# Surrogate-model predictions

With ML-r²SCAN+rVV10, we obtain for the (10$\bar{1}$2) surface plane of Sr$_{3}$S$_{2}$Se (space group P$\bar{3}$m1) (from the bulk band edges) an IP of 4.75 eV. Calculations on the (1 0 0) surface plane of TlIn$_{3}$S$_{5}$ (space group C2/m) (from the bulk band edges) with ML-r2SCAN yield an IP of 6.40 eV. Calculations on the (1 0 2) surface plane of Se$_{16}$H$_{12}$MnO$_{12}$ (space group P$\bar{1}$) (from the bulk band edges) with ML-HSE06 yield an IP of 5.76 eV. Calculations on the (0001) surface of YPdTeO6 (space group P-31c) (from the bulk band edges) with ML-HSE06 yield an IP of 7.17 eV.